Machine-learning estimates, not calculations

## monoclinic HfO2 [P21/c], first-neighbour pair formed by one Cd atom in place of a host Hf atom and Nb substituting for Hf
estimated HSE06 results
remark: shallow levels aren't counted
location of ε(0/-1) above the valence band edge: 0.93 eV

## 4H-SiC, complex of B at a site normally held by C and the Ta-on-C substitution at nearest-neighbour separation
ML-estimated HSE06 results
remark: shallow levels aren't counted
thermodynamic charge transition level (+2/+1) from the valence band: 0.33 eV